# Approximate values from a learned model for materials that may not exist

We ran ML-r2SCAN with HSE06 band edges on a magnesium atom occupying an arsenic lattice site (MgAs) in LaAs2 (Cc) (in the growth that favours it most) (remark: further charges may be stable) and found that its formation energy with Fermi level in mid gap is 1.86 eV.
We ran ML-DFT (r2SCAN) on the (100) face of CuFeSe2 (P-42m) and found that its surface energy is 0.44 J/m².
When the (010) face of SrLaTi2O5N (P1) is calculated with ML-DFT (r2SCAN), the surface energy is 1.30 J/m².
When cubic ZnS(110) on top of orthorhombic GeF2(100) is calculated with ML-r2SCAN+rVV10 (remark: this method failed a lab check), the work of separation is 0.35 J/m².
When Zn2FePt9 (P4/mmm) is calculated with ML-DFT (r2SCAN), the plasma frequency is 4.72 eV.
When the β-(Al0.75Ga0.25)2O3/β-(In0.125Ga0.875)2O3 heterojunction, pseudomorphic on β-Ga2O3(010) is calculated with an ML model of a dielectric-dependent hybrid + spin-orbit coupling (remark: this method failed a lab check), the hole barrier from the first layer into the second is -0.08 eV.
We ran ML-r2SCAN+rVV10 on ML PbI2/Pb(111) and found that its unrelaxed work of separation is 0.25 J/m².
When amorphous Zr25.3Ti8O66.7 is calculated with ML-r2SCAN+rVV10 (remark: a learned potential made the glass), the formation energy is -3.59 eV/atom.
We ran ML-DFT (r2SCAN) on Hf5Al3Ga2Pd10 (Pmmm) and found that its formation energy is -0.78 eV per atom.
We ran ML-r2SCAN+rVV10 on monolayer WS2 on ZrTe2 and found that its unrelaxed work of separation is 0.27 J/m².
When the (0001) face of CsNiBr3 (P63/mmc) (from the bulk band edges) is calculated with ML-hybrid DFT (HSE06), the ionization energy is 6.59 eV.
When amorphous Si84Ho16 oxide is calculated with ML-DFT (r2SCAN) (remark: a learned potential made the glass), the formation energy is -2.98 eV/atom.
We ran ML-DFT (r2SCAN) on In9Se9S16 (Fm-3m) and found that its predicted band gap is 0.00 eV.
When SrFe5Pd7Se7 (C2) is calculated with ML-DFT (r2SCAN), the formation energy is -0.41 eV per atom.
When Sc3TaTiZn (Pmmn) is calculated with ML-DFT (r2SCAN), the plasma frequency is 2.12 eV.
When hexagonal MgB2(10-11) on top of cubic Ir(111) is calculated with ML-r2SCAN+rVV10 (remark: this method failed a lab check), the work of separation is 4.31 J/m².
We ran ML-r2SCAN+rVV10 on amorphous Hf63Ta25Cu12 oxide (remark: a learned potential made the glass) and found that its Young's modulus is 130 GPa.
We ran ML-r2SCAN+rVV10 on the tin–selenium anti-site defect pair in SnSe (Pnma) (charge: 0) and found that its energy to exchange two nearby atoms is 2.78 eV.
We ran ML-DFT (r2SCAN) on MgNbRuIn (F-43m) and found that its static dielectric constant is 54.4.
We ran an ML model of a dielectric-dependent hybrid + spin-orbit coupling on the KTaO3/Ba0.5Ca0.5Sn0.75Ti0.25O3 heterojunction, pseudomorphic on Ba0.5Ca0.5HfO3(001) (remark: this method failed a lab check) and found that its electron barrier from the first layer into the second is 0.69 eV.
We ran ML-r2SCAN+rVV10 on amorphous Zr15.5Al13.1Ta5.9O65.5 (remark: a learned potential made the glass) and found that its formation energy is -3.39 eV/atom.
We ran ML-DFT (r2SCAN) on the (111) face of TaBeSiNi2Ge2 (P4/mmm) and found that its work function is 4.60 eV.
We ran ML-r2SCAN with hybrid band edges on the Hf0.6Zn0.4O0.97N0.42/GaN heterojunction (remark: a learned potential made the glass; this method failed a lab check) and found that its electron barrier is 0.83 eV.
When the (100) surface of KBaMg2SiGe (P4mm) is calculated with ML-DFT (r2SCAN), the surface energy is 0.56 J/m².
We ran ML-r2SCAN+rVV10 with HSE06 band edges on rhombohedral NaYS2(10-14)/cubic CuCl(110) and found that its valence offset (film less substrate) is -0.88 eV.
When the MgS/In0.125Al0.875As0.1875Sb0.8125 heterojunction, pseudomorphic on GaAs(001) is calculated with ML-HSE06 + spin-orbit coupling (remark: this method failed a lab check), the electron barrier from the first layer into the second is -0.34 eV.
When the (010) face of YSc2TaO7 (Pm) is calculated with ML-DFT (r2SCAN), the ionization energy is 6.49 eV.
We ran ML-r2SCAN+rVV10 on ZnSeCl (P-3m1) and found that its electron effective mass is 0.40 electron masses.
We ran ML-DFT (r2SCAN) on Hf2Zr8Ti (Pmma) and found that its shear modulus is 42.0 GPa.
When barium vacancy (v_Ba) diffusion in BaNi(SO4)2 (R-3) (ion charge: 2, path: the easiest) is calculated with ML-r2SCAN+U on a learned potential's paths, the migration barrier is 2.91 eV.
When amorphous Ta19.9Ga12.2O67.9 is calculated with ML-r2SCAN+rVV10 (remark: a learned potential made the glass), the density is 6.73 g/cm³.
We ran ML-DFT (r2SCAN) on Pr2Au4LaGe3 (P-4m2) and found that its plasma frequency is 2.96 eV.